Machine-learning estimates, not calculations

Crystal  Space group  System  Functional  Result
tetragonal ZrO2  -  Ge_i, q = +4  estimated r2SCAN  long-range migration barrier 2.44 eV
SiC  F-43m  +2 state of vacancy-mediated As_Si (V_Si partner), 3C  surrogate HSE06  kinetic barrier to long-range diffusion 6.53 eV
BeO  P63mc  Hf migration by the vacancy mechanism, wurtzite, on Be's site, paired with a vacancy of Be, charge 0  ML-estimated r2SCAN  migration barrier 2.53 eV
Cu2O  -  Br on interstitial sites [-1], cuprite  ML-predicted r2SCAN  activation energy for migration 0.25 eV
Sc2O3  -  interstitial Fe, q = +1, bixbyite  ML-r2SCAN  diffusion barrier 0.86 eV
GeO2  P3121  Mn migration by the interstitial mechanism, α-quartz, charge +1  estimated r2SCAN  migration barrier 0.47 eV
ZnTe  F-43m  Ge interstitial, q = +4, zinc-blende  estimated r2SCAN  migration barrier 1.35 eV